Machine-learning estimates, not calculations

4H-SiC (P6₃mc, No. 186), defect pair of vanadium replacing carbon and an interstitial hydrogen atom by estimated HSE06 => pair binding energy for neutral defects (positive if bound) 2.33 eV
α-quartz SiO₂ (P3₂21, No. 154), defect pair of lithium replacing silicon and an interstitial copper atom (Li(Si)–Cuᵢ) by ML-HSE06 => pair binding energy for Fermi level at the valence band maximum (positive if bound) 0.65 eV
diamond-cubic Ge (Fd-3m), Bi on Ge's site next to interstitial N by surrogate HSE06 => pair binding energy for (Bi(Ge)–Nᵢ)[1+] formed from Bi(Ge)[1+] + Nᵢ[0] (positive if bound) 0.35 eV
monoclinic HfO2 (P21/c), Ta on Hf's site next to interstitial Mn by ML-predicted HSE06 => pair binding energy for neutral defects (positive if bound) 0.77 eV
corundum (Al₂O₃), defect pair of beryllium replacing aluminum and fluorine replacing oxygen (Be(Al)–F(O)) by ML-estimated HSE06 => pair binding energy for (Be(Al)–F(O))[1+] formed from Be(Al)[0] + F(O)[1+] (positive if bound) 0.49 eV
cubic diamond (C), defect pair of an interstitial cobalt atom and an interstitial fluorine atom (Coᵢ–Fᵢ) by ML-estimated HSE06 => pair binding energy for neutral defects (positive if bound) 5.6 eV
AlN (aluminum nitride), defect pair of titanium replacing aluminum and an interstitial oxygen atom (Ti(Al)–Oᵢ) by surrogate HSE06 => pair binding energy for (Ti(Al)–Oᵢ)[2-] formed from Ti(Al)[0] + Oᵢ[2-] (positive if bound) 0.77 eV
ordered Hf₀.₅Zr₀.₅O₂ (Pc, No. 7), defect pair of aluminum replacing hafnium and iron replacing zirconium (Al(Hf)–Fe(Zr)), ordered alloy by ML-HSE06 => pair binding energy for neutral defects (positive if bound) 0.53 eV
wurtzite zinc oxide, defect pair of substitutional K on the Zn site and substitutional Ag on the Zn site by ML-HSE06 => pair binding energy for (Ag(Zn)–K(Zn))[0] formed from Ag(Zn)[1+] + K(Zn)[1-] (positive if bound) 0.68 eV
monoclinic ZrO2 (P21/c), La on Zr's site next to interstitial Cr by ML-HSE06 => pair binding energy for (La(Zr)–Crᵢ)[2+] formed from La(Zr)[1-] + Crᵢ[3+] (positive if bound) 0.88 eV
bixbyite In2O3 (Ia-3), O on In's site next to Ti on In's site by ML-HSE06 => pair binding energy for (O(In)–Ti(In))[0] formed from O(In)[1-] + Ti(In)[1+] (positive if bound) 0.93 eV
α-quartz GeO₂, defect pair of molybdenum replacing germanium and zirconium replacing germanium (Mo(Ge)–Zr(Ge)) by ML-predicted HSE06 => pair binding energy for neutral defects (positive if bound) 0.26 eV
GaSb (gallium antimonide), defect pair of lanthanum replacing gallium and an interstitial manganese atom (La(Ga)–Mnᵢ) by ML-HSE06 => pair binding energy for (La(Ga)–Mnᵢ)[1+] formed from La(Ga)[0] + Mnᵢ[1+] (positive if bound) 0.25 eV
InGaZnO₄ (indium gallium zinc oxide) (P2/m, No. 10), defect pair of calcium replacing gallium and niobium replacing indium (Ca(Ga)–Nb(In)), ordered alloy by ML-estimated HSE06 => pair binding energy for neutral defects (positive if bound) 3.22 eV
alpha-SnO, defect pair of gallium replacing tin and an interstitial chlorine atom (Ga(Sn)–Clᵢ) by ML-HSE06 => pair binding energy for (Ga(Sn)–Clᵢ)[1+] formed from Ga(Sn)[0] + Clᵢ[1+] (positive if bound) 0.54 eV
GaN (gallium nitride), defect pair of beryllium replacing gallium and copper replacing gallium (Be(Ga)–Cu(Ga)) by ML-estimated HSE06 => pair binding energy for (Be(Ga)–Cu(Ga))[2-] formed from Be(Ga)[1-] + Cu(Ga)[1-] (positive if bound) -0.19 eV